Machine-learning estimates, not calculations

compound  symmetry  system  method  result
monoclinic Ga2O3  -  1NN complex of a single F interstitial with one K atom in place of a host Ga atom  surrogate HSE06  fixed-charge binding energy for K_Ga(0) + F_i(0) → K_Ga–F_i(0) 1.44 eV
bixbyite In2O3  Ia-3  nearest-neighbor pair of a Ni_i interstitial and W at an In site  surrogate HSE06  stabilization energy of the pair in W_In(+3) + Ni_i(0) + 2 e⁻ → W_In–Ni_i(+1) 0.53 eV
alpha-quartz SiO2  -  single O interstitial and Al substituting for Si side by side  ML-HSE06  binding energy with the Fermi level at the valence band's top 1.77 eV
cubic BN  -  complex of Be in place of one B atom and substitutional Ga on the B sublattice  estimated HSE06  energy gain upon Be_B(-1) + Ga_B(0) + h⁺ → Be_B–Ga_B(0) 0.26 eV
rhombohedral LaAlO3  -  Zr_La-O_i pair  estimated HSE06  equilibrium binding energy at the conduction band's bottom 0.63 eV
β-Si3N4  -  vacancy on the N sublattice next to Ta at a site normally held by Si  ML-HSE06  binding energy (positive if they attract) (Ta_Si(+1) + v_N(+1) → Ta_Si–v_N(+2)) 0.34 eV
rutile GeO2  P42/mnm  F_O substitution beside Cl replacing an O atom  estimated HSE06  complex binding energy with E_F at mid-gap -0.14 eV
CuAu-I ordered InGaAs2  P-4m2  Hf substituting for In paired with a Zr_In substitution, an ordered alloy  surrogate HSE06  binding energy, neutral complex from neutral partners -0.23 eV
4H-SiC  P63mc  single Fe atom replacing Si immediately neighbouring one Cu atom in place of a host C atom  ML-estimated HSE06  neutral-state association energy 1.81 eV
InGaZnO4  P2/m  As on Ga's site next to interstitial O, an ordered alloy  ML-estimated HSE06  equilibrium binding energy at the conduction band's bottom 1.35 eV
wurtzite GaN  -  Hf substituting for Ga paired with In substituting for Ga  ML-predicted HSE06  binding energy (attraction positive) for Hf_Ga(+1) + In_Ga(0) → Hf_Ga–In_Ga(+1) 0.02 eV
monoclinic HfO2  -  nearest-neighbor pair of P on the O site and Ca substituting for Hf  ML-estimated HSE06  binding energy (positive if they attract) (Fermi level at the conduction band's bottom) -0.48 eV